amorphous As31Ga17Te52
functional: ML-r²SCAN+D3
remark: a learned potential made the glass
estimated band gap excluding tail states: 1.08 eV